Estimated by a model fitted to DFT

With surrogate HSE06, we obtain for the Zn-Mg pair ($\mathrm{Zn_{Si}}$–$\mathrm{Mg_{Si}}$) in α-quartz SiO$_{2}$ (space group No. 154) (remark: shallow levels aren't counted) a (3−/4−) CTL above the VBM of 4.87 eV. With ML-r2SCAN, we obtain for Ni migration by the vacancy mechanism in Ge (space group Fd-3m) (diamond-cubic, on Ge's site, paired with a vacancy of Ge, charge +2) a migration barrier of 1.15 eV. With surrogate HSE06, we obtain for Cl on O's site next to Nb on Zn's site in wurtzite ZnO (space group P63mc) (remark: shallow levels aren't counted) a (3+/2+) CTL above the VBM of 1.48 eV. With ML-HSE06, we obtain for the Ga-Be pair ($\mathrm{Ga_{Si}}$–$\mathrm{Be_{Si}}$) in sinoite (Si$_{2}$N$_{2}$O) a binding energy E$_{b}$ (> 0 is attractive) for E$_{F}$ at the CBM of -1.48 eV. Calculations on the Sc-Pt pair ($\mathrm{Sc_{Si}}$–$\mathrm{Pt_{C}}$) in 4H-SiC (space group No. 186) with estimated HSE06 yield a binding energy E$_{b}$ (> 0 is attractive) for $\mathrm{Pt_{C}}^{1+}$ + $\mathrm{Sc_{Si}}^{1-}$ → ($\mathrm{Pt_{C}}$–$\mathrm{Sc_{Si}}$)$^{0}$ of 1.29 eV. Calculations on the Ti-Ti pair ($\mathrm{Ti_{In}}$–$\mathrm{Ti_{In}}$) in bixbyite In$_{2}$O$_{3}$ with ML-HSE06 yield a binding energy E$_{b}$ (> 0 is attractive) for $\mathrm{Ti_{In}}^{1+}$ + $\mathrm{Ti_{In}}^{1+}$ → ($\mathrm{Ti_{In}}$–$\mathrm{Ti_{In}}$)$^{2+}$ of -0.25 eV. Calculations on Al on Hf's site next to In on Hf's site in HfZrO4 (space group Pc) (an ordered alloy) with surrogate HSE06 yield a binding energy E$_{b}$ (> 0 is attractive) for neutral pair from neutral constituents of 1.3 eV. With surrogate HSE06, we obtain for S on O's site next to Zn on Ge's site in rutile GeO2 (space group P42/mnm) a binding energy E$_{b}$ (> 0 is attractive) for $\mathrm{S_{O}}^{0}$ + $\mathrm{Zn_{Ge}}^{2-}$ → ($\mathrm{S_{O}}$–$\mathrm{Zn_{Ge}}$)$^{2-}$ of 0.41 eV. Calculations on the Mg-As pair ($\mathrm{Mg_{Ti}}$–$\mathrm{As_{Ti}}$) in rutile (TiO$_{2}$) with surrogate HSE06 yield a binding energy E$_{b}$ (> 0 is attractive) for neutral pair from neutral constituents of 2.62 eV. With surrogate HSE06, we obtain for the S-Ga pair ($\mathrm{S_{O}}$–$\mathrm{Ga_{Al}}$) in rhombohedral LaAlO$_{3}$ (space group No. 167) (remark: shallow levels aren't counted) a (2+/0) CTL above the VBM of 1.54 eV. Calculations on the O-Ga pair ($\mathrm{O_{i}}$–$\mathrm{Ga_{i}}$) in beta-Ga$_{2}$O$_{3}$ (space group No. 12) with ML-HSE06 yield a binding energy E$_{b}$ (> 0 is attractive) for $\mathrm{Ga_{i}}^{3+}$ + $\mathrm{O_{i}}^{2-}$ → ($\mathrm{Ga_{i}}$–$\mathrm{O_{i}}$)$^{1+}$ of 3.6 eV. With surrogate r2SCAN, we obtain for Ta diffusing interstitially in tetragonal ZrO$_{2}$ (space group No. 137) (q = +2) a migration barrier of 1.95 eV. Calculations on the Co-C pair ($\mathrm{Co_{i}}$–$\mathrm{C_{i}}$) in fluorite CaF$_{2}$ with surrogate HSE06 yield a binding energy E$_{b}$ (> 0 is attractive) for $\mathrm{C_{i}}^{1-}$ + $\mathrm{Co_{i}}^{1+}$ → ($\mathrm{C_{i}}$–$\mathrm{Co_{i}}$)$^{0}$ of 1.24 eV. Calculations on the N-S pair ($\mathrm{N_{i}}$–$\mathrm{S_{Si}}$) in zinc blende Si$_{0.5}$Ge$_{0.5}$ (an ordered alloy) with surrogate HSE06 yield a binding energy E$_{b}$ (> 0 is attractive) for $\mathrm{S_{Si}}^{0}$ + $\mathrm{N_{i}}^{1-}$ → ($\mathrm{S_{Si}}$–$\mathrm{N_{i}}$)$^{1-}$ of 0.77 eV. Calculations on Lu diffusing interstitially in zinc blende InP (space group No. 216) (q = +1) with ML-predicted r2SCAN yield a migration barrier of 1.25 eV. With ML-predicted HSE06, we obtain for In on Si's site next to interstitial vanadium (V, which isn't a vacancy) in diamond cubic Si (space group Fd-3m) a binding energy E$_{b}$ (> 0 is attractive) for $\mathrm{In_{Si}}^{1-}$ + $\mathrm{vanadium_{i}}^{1+}$ → ($\mathrm{In_{Si}}$–$\mathrm{vanadium_{i}}$)$^{0}$ of 0.7 eV. With ML-HSE06, we obtain for C on O's site next to Ca on La's site in hexagonal La2O3 (space group P-3m1) a binding energy E$_{b}$ (> 0 is attractive) for neutral pair from neutral constituents of 2.89 eV. With ML-predicted HSE06, we obtain for Ga on B's site next to Y on B's site in h-BN (space group P63/mmc) (remark: shallow levels aren't counted) a (0/1−) CTL below the CBM of 0.8 eV. With estimated HSE06, we obtain for the Ta-Fe pair ($\mathrm{Ta_{Hf}}$–$\mathrm{Fe_{Hf}}$) in hafnon (HfSiO$_{4}$) (remark: shallow levels aren't counted) a (3−/5−) CTL above the VBM of 7.18 eV. With estimated r2SCAN, we obtain for vacancy-assisted diffusion of substitutional Br on C sites in rock salt TaC (space group No. 225) a migration barrier of 3.66 eV. Calculations on the S-Pd pair ($\mathrm{S_{C}}$–$\mathrm{Pd_{C}}$) in cubic C (space group No. 227) with ML-estimated HSE06 yield a binding energy E$_{b}$ (> 0 is attractive) for $\mathrm{Pd_{C}}^{2-}$ + $\mathrm{S_{C}}^{0}$ → ($\mathrm{Pd_{C}}$–$\mathrm{S_{C}}$)$^{2-}$ of 3.34 eV. Calculations on Ga migration by the vacancy mechanism in AlN (space group P63mc) (wurtzite, on N's site, paired with a vacancy of N, charge +1) with estimated r2SCAN yield a migration barrier of 4.35 eV. With estimated HSE06, we obtain for the Y-Mo pair ($\mathrm{Y_{Al}}$–$\mathrm{Mo_{Al}}$) in theta-Al$_{2}$O$_{3}$ a binding energy E$_{b}$ (> 0 is attractive) for $\mathrm{Mo_{Al}}^{1+}$ + $\mathrm{Y_{Al}}^{0}$ → ($\mathrm{Mo_{Al}}$–$\mathrm{Y_{Al}}$)$^{1+}$ of 0.1 eV. Calculations on vacancy-assisted diffusion of substitutional Sr on Ga sites in zinc blende GaP (space group No. 216) (q = -4) with ML-predicted r2SCAN yield a migration barrier of 2.46 eV. Calculations on the O-Y pair ($\mathrm{O_{i}}$–$\mathrm{Y_{Si}}$) in β-Si$_{3}$N$_{4}$ (space group No. 176) with ML-HSE06 (remark: shallow levels aren't counted) yield a (1−/2−) CTL above the VBM of 3.33 eV. With ML-HSE06, we obtain for the Cr-Mg pair ($\mathrm{Cr_{i}}$–$\mathrm{Mg_{Sn}}$) in α-SnO (space group No. 129) a binding energy E$_{b}$ (> 0 is attractive) for $\mathrm{Mg_{Sn}}^{2-}$ + $\mathrm{Cr_{i}}^{2+}$ → ($\mathrm{Mg_{Sn}}$–$\mathrm{Cr_{i}}$)$^{0}$ of 1.86 eV. Calculations on the Li-Y pair ($\mathrm{Li_{i}}$–$\mathrm{Y_{Hf}}$) in monoclinic HfO$_{2}$ (space group No. 14) with ML-estimated HSE06 (remark: shallow levels aren't counted) yield a (0/1−) CTL above the VBM of 5.58 eV. With ML-HSE06, we obtain for vanadium at an interstitial site complexed with Al substituting for Sr in tetragonal SrTiO$_{3}$ (space group No. 140) (remark: shallow levels aren't counted) a (2+/1+) CTL above the VBM of 2.96 eV. With ML-predicted HSE06, we obtain for Sr migration by the interstitial mechanism in ZnS (space group F-43m) (zinc-blende, charge +2) a migration barrier of 1.09 eV. With ML-predicted HSE06, we obtain for the Ti-Mg pair ($\mathrm{Ti_{Ga}}$–$\mathrm{Mg_{In}}$) in monoclinic InGaZnO$_{4}$ (space group No. 10) (an ordered alloy) a binding energy E$_{b}$ (> 0 is attractive) for $\mathrm{Mg_{In}}^{1-}$ + $\mathrm{Ti_{Ga}}^{1+}$ → ($\mathrm{Mg_{In}}$–$\mathrm{Ti_{Ga}}$)$^{0}$ of 0.39 eV. With ML-HSE06, we obtain for Cd diffusing interstitially in wurtzite GaN (space group No. 186) (q = +2) a migration barrier of 1.05 eV. Calculations on the Sc-P pair ($\mathrm{Sc_{i}}$–$\mathrm{P_{Sc}}$) in C-type Sc$_{2}$O$_{3}$ with ML-HSE06 (remark: shallow levels aren't counted) yield a (3+/1+) CTL above the VBM of 3.74 eV.